ML estimates:

Calculations on cubic TiC (100) deposited on trigonal Ge$_{2}$Sb$_{2}$Te$_{5}$ (0001) with ML-r2SCAN+rVV10 yield an interface dipole potential step ΔV of 0.2 eV.
With ML-r2SCAN+rVV10, we obtain for tetragonal NbGa$_{3}$ (001) deposited on tetragonal SrO$_{2}$ (001) an interface dipole potential step ΔV of 0.3 eV.
With ML-r2SCAN+rVV10, we obtain for cubic Au (100) deposited on rhombohedral BaTiO$_{3}$ (11$\bar{2}$0) an interface dipole potential step ΔV of 0.9 eV.
With ML-r2SCAN+rVV10, we obtain for P42/ncm AuBr(001) on R-3m CaCN2(01-12) an interface dipole potential step ΔV of 0.0 eV.
Calculations on rhombohedral CdCN$_{2}$ (01$\bar{1}$2) deposited on cubic BaSnO$_{3}$ (110), coincidence cell 3 with ML-r2SCAN+rVV10 yield an interface dipole potential step ΔV of -0.3 eV.
With ML-r2SCAN+rVV10, we obtain for rhombohedral AgScO$_{2}$ (01$\bar{1}$2) deposited on tetragonal KN$_{3}$ (112) an interface dipole potential step ΔV of 1.4 eV.
Calculations on cubic PbS (100) deposited on cubic RbBr (100) with ML-r2SCAN+rVV10 yield an interface dipole potential step ΔV of 0.6 eV.
With ML-r2SCAN+rVV10, we obtain for P63/mmc BaAgSb(10-10) on P212121 Ag2GeO3(011) an interface dipole potential step ΔV of -1.3 eV.